Estimated by a model fitted to DFT

When the As-on-Si substitution paired with Au substituting for C at nearest-neighbour distance in 4H-SiC [P63mc] is calculated with surrogate HSE06, the reaction energy gain for As_Si(+1) + Au_C(-2) → As_Si–Au_C(-1) is 1.8 eV.
We ran ML-predicted HSE06 on the Sr_Hf-Li_i pair in HfO2 [Pca21] and found that its binding energy (Fermi level at the conduction band's bottom) is 0.21 eV.
We ran ML-predicted HSE06 on the Mn interstitial and Y at a site normally held by Ga on neighbouring sites in wurtzite GaN and found that its binding energy (positive if they attract) (Y_Ga(0) + Mn_i(0) → Y_Ga–Mn_i(0)) is 0.25 eV.
We ran ML-estimated HSE06 on a complex of Hf substituting for Al and In in place of one Al atom in θ-Al2O3 and found that its energy released by the reaction Hf_Al(-1) + In_Al(0) → Hf_Al–In_Al(-1) is 0.5 eV.